Estimates for ideal, clean interfaces

At the ML-r2SCAN+rVV10 level, Co2FeSi(100) [Fm-3m] deposited on Au(111) [Fm-3m] shows a W_sep of 2.81 J m-2.